Rough figures, taken from calculations and perturbed at random.

Estimated lowest energy found relative to the nearest pair (charge -2, 4.01 Å apart) for the B_Ge–In_Ge center in germanium (approximate r2SCAN): about -0.1 eV.
The entry for the Al_Si–C_N center in sinoite (disilicon dinitride oxide) records the approximate r2SCAN lowest energy found relative to the nearest pair (charge -2, 3.89 Å apart) as about -0.81 eV.
Density functional theory with approximate r2SCAN puts the lowest energy found relative to the nearest pair (charge +4, 3.73 Å apart) for the Si_Ga–V_N center in gallium nitride (remark: Si_Ga–v_N(+4) may not be converged) at -0.56 eV.
For the lowest energy found relative to the nearest pair (charge -1, 3.89 Å apart) for the Al_Si–Hf_Si center in β-silicon nitride, the approximate r2SCAN value is -0.11 eV.
